Neural-network predictions for materials that may not exist:

We ran ML-r²SCAN on a LaIr2 contact on AlAs (001) and found that its interfacial energy is 0.34 J m-2. When a ScB12 contact on AlP (001) is calculated with ML-r²SCAN, the interfacial energy is 1.58 J m-2. When a WN contact on Si (110), with Te segregated at the interface is calculated with ML-r²SCAN, the interfacial energy is -1.07 J m-2. When YPt3 on c-BN(110) is calculated with ML-r²SCAN, the interfacial energy is 3.40 J m-2. We ran ML-r²SCAN on an IrSi contact on InAlAs2 (110) and found that its interfacial energy is 1.24 J m-2. When a WSi2 contact on GaAs (110) is calculated with ML-r²SCAN, the interfacial energy is 1.95 J m-2. When a Zr5Si3 contact on SiGe (001) is calculated with ML-r²SCAN, the interfacial energy is 0.78 J m-2. We ran ML-r²SCAN on a HfPt3 contact on InAs (001) and found that its interfacial energy is 1.17 J m-2. When a NbSi2 contact on O-terminated diamond (001) is calculated with ML-r²SCAN, the interfacial energy is -1.70 J m-2. When Mo3S4 on InP(110) is calculated with ML-r²SCAN, the interfacial energy is 0.66 J m-2. When a Ru2B3 contact on GaSb (110) is calculated with ML-r²SCAN, the interfacial energy is 1.02 J m-2. We ran ML-r²SCAN on a ScGa contact on Ge (001) and found that its interfacial energy is -0.26 J m-2. We ran ML-r²SCAN on a La3In contact on InP (001) and found that its interfacial energy is -2.36 J m-2. When a MoAl5 contact on Si (111), with Ir segregated at the interface is calculated with ML-r²SCAN, the interfacial energy is 0.38 J m-2. When Tm on CdZnTe2(110) is calculated with ML-r²SCAN, the interfacial energy is -1.90 J m-2. We ran ML-r²SCAN on LaZn5 on Ge(001) and found that its interfacial energy is 0.35 J m-2. We ran ML-r²SCAN on a CuZn contact on CdS (0001) and found that its interfacial energy is 0.56 J m-2. We ran ML-r²SCAN on an AuAl2 contact on GaSb (110) and found that its interfacial energy is 0.76 J m-2. We ran ML-r²SCAN on a GdB6 contact on H-terminated diamond (110) and found that its interfacial energy is 0.80 J m-2. We ran ML-r²SCAN on a V3Rh contact on Si (111) and found that its interfacial energy is 0.04 J m-2. When a La3S4 contact on diamond (110) is calculated with ML-r²SCAN, the interfacial energy is 4.23 J m-2. We ran ML-r²SCAN on a PtBi contact on CdSe (0001) and found that its interfacial energy is 0.45 J m-2. When a Ni contact on ZnTe (001) is calculated with ML-r²SCAN, the interfacial energy is 1.36 J m-2. When a Ga contact on 3C-SiC (001) is calculated with ML-r²SCAN, the interfacial energy is 1.59 J m-2.